# Approximate values from a learned model for real and hypothetical materials (not simulated directly)

Crystal  Space group  Theory  Shear modulus [GPa]
Co3Al2Gd3O12  P1  ML-DFT-r2SCAN  111
NiZrP  P63/mmc  ML-DFT-r2SCAN  102